Sn2Ba (C2/c) by ML-r2SCAN → bare plasma frequency ωpl 1.4 eV
Al2FeMg (Cmcm) by ML-r2SCAN → bare plasma frequency ωpl 3.3 eV